Machine-learning estimates, not calculations

1. LaRu2(100)/PdSi(011): ML-r²SCAN+rVV10 ideal work of separation (W_sep) 3.32 J m-2
2. Pm-3n W(100) on P42/nmc ZrO2(100): ML-r²SCAN+rVV10 (remark: this method failed a lab check: work of separation) ideal work of separation (W_sep) 2.5 J m-2
3. NbRh3(110)/CaBr2(110): ML-r²SCAN+rVV10 (remark: this method failed a lab check: work of separation) ideal work of separation (W_sep) 0.78 J m-2
4. Ni3N(11-21)/Cd(0001): ML-r²SCAN+rVV10 ideal work of separation (W_sep) 2.38 J m-2